Estimates only: a machine-learned model predicted what each named method would give, and no value below is a calculation or measurement. Some random noise has been added.

Evaluating the segregation energy (energy change on moving the dopant from inside the semiconductor to its most stable interface site) for a single Na interstitial where a-Al$_{0.6}$Hf$_{0.4}$O$_{1.7}$ meets SiGe (001) (remark: an idealized interface; a learned potential made the glass) with ML-predicted r²SCAN gives -3.01 eV.
Here the binding energy (positive if they attract) (between neutral defects) for an interstitial Ag atom next to Si incorporated on the O sublattice in monoclinic ZrO2 is given by ML-predicted HSE as 2.8 eV.
Density functional theory with ML-predicted HSE puts the binding energy (positive if they attract) (between neutral defects) for a Hf-on-Ge substitution next to a Zr-on-Si substitution (Hf_Ge–Zr_Si) in zincblende Si0.5Ge0.5 (F-43m, #216, an ordered alloy) at 2.25 eV.
Note on the Ru (0001)/Zr-terminated orthorhombic perovskite-structured CaZrO$_3$ (010) interface after the addition of 0.27 ML of N (remark: this method failed a lab check: a work of adhesion's change between two substrates): separation energy per unit area (after relaxation, impurity kept on the side that minimizes the energy) with ML-predicted r2SCAN+rVV10 is about 1.44 J m-2.
At the ML-predicted HSE level, the Eb (neutral pair from neutral constituents, positive = bound) for Ga replacing Si next to N replacing Ge (GaSi–NGe) in zinc-blende SiGe (alloy with ordered site occupancy) is about 2.2 eV.
ML-predicted HSE complex binding energy (> 0 is attractive) for neutral defects for a complex of a phosphorus-for-tellurium substitution and an antimony-for-tellurium substitution (P_Te–Sb_Te) in zinc telluride (F-43m, cubic): about 0.1 eV.
For a defect pair of a substitutional sodium dopant and a substitutional niobium dopant (Na_Si–Nb_Si) in Si, the pairing energy (neutral pair from neutral constituents, positive = bound) expected from ML-predicted HSE is 2.7 eV.
The ML-predicted HSE data give the binding energy Eb (energy cost of separating the pair) for neutral defects for Al on Ge's site next to interstitial Sc in zinc-blende SiGe (F-43m, an ordered alloy) as 1.86 eV.
ML-predicted r²SCAN puts the impurity-modified work of separation for the CuAu (101)/lithiophosphate-structured Li$_3$PO$_4$ (110) interface after the addition of 0.67 ML of C (remark: not checked against measurements) at 0.03 J m-2.
